Machine-learning estimates, not calculations

surrogate HSE06 run on diamond cubic Si (space group Fd-3m), Te_Si substitution beside Ca substituting for Si finished: binding energy evaluated at the valence band's top = 1.12 eV
estimated HSE06 run on wurtzite AlN, B_Al substitution next to Mo replacing an Al atom finished: pair binding energy for a Fermi level at mid-gap = 0.33 eV
ML-predicted HSE06 run on monoclinic HfO2, Ba at a site normally held by Hf in the first coordination shell of a vacancy on the Hf sublattice finished: binding energy of the -6 complex = -0.52 eV
ML-predicted HSE06 run on beta-Ga2O3 (space group C2/m), vacancy of Ga next to interstitial C finished: binding energy with pair and constituents neutral = 6.97 eV
ML-predicted HSE06 run on cubic Y2O3 (space group Ia-3), complex of substitutional carbon on the oxygen sublattice and hafnium in place of one yttrium atom finished: charge-conserving binding energy for C_O(-1) + Hf_Y(+1) → C_O–Hf_Y(0) = 0.87 eV
surrogate HSE06 run on crystalline InGaZnO4, with Ga and Zn ordered in rows, Fe on Ga's site next to K on In's site finished: binding energy, neutral complex from neutral partners = 0.34 eV
estimated HSE06 run on BN (space group F-43m), Sc at a B site beside O in place of one N atom finished: charge-neutral pair binding energy = 1.62 eV
estimated HSE06 run on zinc-blende InP, B on In's site next to Zn on In's site finished: association energy for B_In(0) + Zn_In(-1) → B_In–Zn_In(-1) = -0.05 eV